# Approximate values from a learned model for known or invented materials (not simulated directly)

Au7MoN16 [R-3]; ML-r²SCAN; size of the spin polarisation at Fermi level 6.9 %
Au4Zn2Sn [Cmmm]; ML-r²SCAN; density 13.1 g/cm³
CeCrSiTeSe8 [P-1], 300 K; ML-r2SCAN+rVV10; four phonon percent of heat carrying phonons scattering 9.3
Ca2IrPtSi4 [Amm2]; ML-r²SCAN; longitudinal sound speed 4.97 km/s
RbKHfO3 [Cmcm]; ML-r2SCAN shifted to the HSE06 gap; refractive index at 589 nm 1.75
ordered In1.5Al0.5O3 [R-3], C at an interstitial site (C_{i}); ML-r2SCAN, against HSE06's band edges; defect's deepest level, from the nearer band edge 1.28 eV
Ti10GeN3 [C2/c]; ML-GGA-PBEsol; states at Fermi level 0.72 per eV per atom
Na2ZnSiO4 [Pc]; ML-r2SCAN+rVV10; density 3.41 g/cm³
BaBe(CN2)2 [P-1], 300 K; ML-r²SCAN; isochoric heat capacity 1.81 MJ/(m³ K)
Ti2CuNi6Au3 [C2]; ML-r²SCAN; rms Fermi velocity 2.83 ×10⁵ m/s
Ba2SiS2Se2 [P21/m]; ML-r2SCAN+rVV10; zero point energy 33.7 meV/atom
Hf4AgAu [P4/mmm]; ML-r²SCAN; cohesive energy 5.59 eV/atom
La2Si3Ge2 [C2/m]; ML-r²SCAN; resistivity times mean free path along worst axis 34.1 ×10⁻¹⁶ Ω m²
K4InI7 [P-1]; ML-HSE; estimated band gap with spin-orbit coupling 2.80 eV
La4NiAg [P21/m]; ML-r²SCAN; density 6.69 g/cm³
N2Ge7Bi [P21/c]; ML-r²SCAN; highest plasma frequency 2.04 eV